Estimated by a model fitted to DFT

Crystal	Theory	Remark	Result
FeAl3Si2(001)/TiN(100)	surrogate r2SCAN+rVV10	-	work of interfacial separation 2.12 J/m^2
Pd7Se4(010)/Nb3Si(100)	surrogate r2SCAN+rVV10	-	work of interfacial separation 4.05 J/m^2
ZnPdF6(0001)/Y6WO12(10-11)	surrogate r2SCAN+rVV10	-	work of interfacial separation 2.32 J/m^2
HfGe2(021)/BaPd(111)	surrogate r2SCAN+rVV10	-	work of interfacial separation 1.77 J/m^2
interface between Au(001) and NiSi2(111)	surrogate r2SCAN+rVV10	this method has passed no lab check, and failed one on pairs that react	work of separation (WoS) 2.51 J/m^2
LaZn(100)/NiB(111)	surrogate r2SCAN+rVV10	-	work of interfacial separation 2.91 J/m^2
IrAs3(110)/CaCl2(010)	surrogate r2SCAN+rVV10	-	work of interfacial separation 0.64 J/m^2
Ag2MoO4(110)/InSb(110)	surrogate r2SCAN+rVV10	-	work of interfacial separation 0.79 J/m^2
TiB2(10-12)/SrTiN2(001)	surrogate r2SCAN+rVV10	this method failed a lab check: work of separation	work of interfacial separation 1.52 J/m^2
Cmcm ZrSi2(001) on F-43m GaP(110)	surrogate r2SCAN+rVV10	this method failed a lab check: work of separation	work of interfacial separation 1.26 J/m^2
I4/mcm CuAl2(110) on Pnma Pd3B(010)	surrogate r2SCAN+rVV10	-	work of interfacial separation 3.6 J/m^2
Fd-3m LaPt2(100) on R-3m CaGa2As2(10-14)	surrogate r2SCAN+rVV10	this method failed a lab check: work of separation	work of interfacial separation 1.64 J/m^2
NiSi(001)/RbSmSe2(10-11)	surrogate r2SCAN+rVV10	this method failed a lab check: work of separation	work of interfacial separation 0.77 J/m^2
IrO2(100)/CuSe2(010)	surrogate r2SCAN+rVV10	-	work of interfacial separation 1.1 J/m^2
Pbam Ru5Si3(010) on P41212 MgAs4(101)	surrogate r2SCAN+rVV10	this method failed a lab check: work of separation	work of interfacial separation 1.79 J/m^2
CuSe2(001)/PtSn2(111)	surrogate r2SCAN+rVV10	-	work of interfacial separation 1.07 J/m^2